Estimates, from a fitted model

ML-estimated elastic constant C44 [gigapascals]:
Mo0.83V0.17 | 101
ZrNiGa | 97
Sc2MnO4 | 85
CoB2 (P6/mmm, #191) | 132
MoCaV | 24.8
MoC | 246
Co3In | 51
Cu0.97Au0.03 | 75
Yb2Te3 | 17.9
DyNi4Au | 73
Mg0.59Mn0.41O | 111
FeNiIn6 | 44.7
AlAg3F6 | 14.9
K3PO4 | 15.4
Pb3MgTa2O9 | 76
AlGa3Sb4 | 42.2
Mn0.99Ni0.01 (P4132, #213) | 91
HgP3 | 17.5
Cr3Sb7 | 40.0
Sn3S5 | 20.0
Mg6Ti2Si5 | 51
Cs4ZnAg3Cl9 | 4.16
Cs2AgBiF6 | 13.4
Ba6Ni3Al2F24 | 27.5